According to ML-DFT-r2SCAN, Rh6 Ti5 Zn1 (Immm) has an incompressibility K of 203 GPa. According to ML-r²SCAN+rVV10, Cl1 La1 Te1 (Pnma) has an incompressibility K of 62 GPa. At the ML-DFT-r2SCAN level, Ba4PdCu3 (Pmm2) shows an incompressibility K of 21 GPa. According to ML-DFT-r2SCAN, Ge1 Ir3 Pt4 (I4/mmm) has an incompressibility K of 285 GPa. According to ML-DFT-r2SCAN, Ag2 Mg1 Zn2 (I4/mmm) has an incompressibility K of 79 GPa. At the ML-DFT-r2SCAN level, F4 Fr2 Zn1 (Pbam) shows an incompressibility K of 40 GPa. According to ML-DFT-r2SCAN, Al3 Co1 Fe2 Ir2 Ni4 (Cmmm) has an incompressibility K of 209 GPa. According to ML-DFT-r2SCAN, F6 Pd1 Zr1 (P4/mmm) has an incompressibility K of 72 GPa. According to ML-DFT-r2SCAN, Hf2 Nb1 Si2 (P4/mbm) has an incompressibility K of 165 GPa. According to ML-DFT-r2SCAN, B3 Mg4 O10 Pr1 (Cm) has an incompressibility K of 131 GPa. At the ML-DFT-r2SCAN level, Au1 Ba4 Ge1 N2 (Amm2) shows an incompressibility K of 37 GPa. According to ML-DFT-r2SCAN, WCo3 (Imm2) has an incompressibility K of 242 GPa.